These calculated values have been blurred a little, so none is exact.

According to approximate r²SCAN+rVV10 with HSE06 band edges, the hole barrier from SnS into CF for CF/SnS bilayer (remark: this method failed a lab check: barrier for holes) equals about 3.7 eV.
For HfNCl/GaGeTe bilayer (remark: this method failed a lab check: barrier for holes), the hole barrier from GaGeTe into HfNCl expected from approximate r²SCAN+rVV10 with HSE06 band edges is 2.4 eV.
Next is arsenene/GaSe bilayer (remark: this method failed a lab check: barrier for holes), where approximate r²SCAN+rVV10 with HSE06 band edges puts the hole barrier from GaSe into arsenene at about -0.20 eV.
If approximate r²SCAN+rVV10 with HSE06 band edges is used for CaFI/ZrNI bilayer (remark: this method failed a lab check: barrier for holes), the resulting hole barrier from ZrNI into CaFI is 1.9 eV.
The approximate r²SCAN+rVV10 with HSE06 band edges functional places the hole barrier from Mo$_{0.5}$W$_{0.5}$Se$_2$ into phosphorene for phosphorene/Mo$_{0.5}$W$_{0.5}$Se$_2$ bilayer (remark: this method failed a lab check: barrier for holes) at -0.65 eV.
